Calculated results with some random noise added

[approximate HSE06] 4H-CSi, Oᵢ-B_{C} complex: transition level above valence band (+1/-1) = 1.46 eV
[approximate HSE06] wurtzite GaN (P63mc), Mg on Ga's site: transition level above valence band (0/-1) = 0.28 eV
[approximate HSE06] hafnon (HfO₄Si), La_{Hf}-F_{O} complex: transition level above valence band (+1/0) = 0.34 eV
[approximate HSE06] rutile GeO₂ (P4₂/mnm, #136), V_{O}-V_{O} complex: transition level above valence band (+1/0) = 3.33 eV
[approximate HSE06] m-HfO₂, V_{O}-F_{O} complex: transition level above valence band (+3/+2) = 3.36 eV
[approximate HSE06] OZn, Si_{Zn}-Ag_{Zn} complex: transition level above valence band (+2/+1) = 0.31 eV
[approximate HSE06] beta-Si3N4 (P63/m), B on Si's site next to interstitial O (remark: the host may rearrange around B_Si–O_i(-3); B_Si–O_i can rearrange into a lower defect): transition level above valence band (-1/-3) = 3.3 eV
[approximate HSE06] c-BN, O_{N}-Mg_{B} complex (remark: at or just beyond a band edge in HSE06): transition level above valence band (0/-2) = 6.08 eV
[approximate HSE06] monoclinic O₂Zr (P2₁/c, #14), N_{O}-Ca_{Zr} complex (remark: Ca_Zr–N_O(+5) may not be converged): transition level above valence band (+5/+3) = 0.58 eV
[approximate HSE06] 2H-MoS₂ (P6₃/mmc, #194), P_{S}-Nb_{Mo} complex: transition level above valence band (-1/-2) = 0.14 eV
[approximate HSE06] InGaZnO4 (P2/m), W on In's site next to interstitial F, an ordered alloy: transition level above valence band (+2/+1) = 2.11 eV
[approximate HSE06] hexagonal La₂O₃, Hᵢ-Zr_{La} complex: transition level above valence band (+2/0) = 3.36 eV